Formula & Space group & Theory & Electrical resistivity times electron mean free path (ρ·λ) for transport along the best axis [×10⁻¹⁶ Ω m²] \\
\hline
Ca$_8$Mg$_3$Al$_2$Ga & R3m & ML-r2SCAN & 30 \\
Ca$_6$Mn$_4$Ga$_{10}$Ru$_3$ & P6$_3$/mmc & ML-r2SCAN & 35 \\
CaPd$_4$Pt$_2$ & I4/mmm & ML-r2SCAN & 9 \\
Sn$_3$AsTeSe & P2$_1$/m & ML-r2SCAN+rVV10 & 20 \\
Sc$_3$Zn$_2$ & P4/mmm & ML-r2SCAN & 13 \\
Zn4Ni2SnGe & P-6m2 & ML-r2SCAN & 11 \\
Sr$_8$GaPtAu$_2$ & P2/m & ML-r2SCAN & 32 \\
ZnGa$_7$Cu$_8$Au$_4$ & C2/m & ML-r2SCAN & 10 \\
GaCo$_4$Ge$_3$Ir$_8$ & I4/mmm & ML-r2SCAN & 11 \\
GdFe$_3$PdSe$_2$O$_2$ & C2/m & ML-r2SCAN & 37 \\
Fe$_3$Ag$_3$Au$_2$ & P4/mmm & ML-r2SCAN & 10 \\
Sc$_2$Pd$_4$GaB & Amm2 & ML-r2SCAN & 11 \\
La28In3RhAu3 & P4/mmm & ML-r2SCAN & 22 \\
Hf$_2$Zn$_2$Sn & Cmmm & ML-r2SCAN & 16 \\
Ti$_2$HfPd$_8$ & C2/m & ML-r2SCAN & 17 \\
Ni$_2$Ca$_6$Pd & C2/m & ML-r2SCAN & 22 \\